Q: What does ML-r2SCAN+rVV10 give for the Zn(0001)/monolayer HfSe2 junction?
A: The work of adhesion W_adh for rigid separation is 0.49 J/m^2.

Q: What does ML-r2SCAN+rVV10 give for monolayer SnO on Cu(110)?
A: The work of adhesion W_adh for rigid separation is 1.23 J/m^2.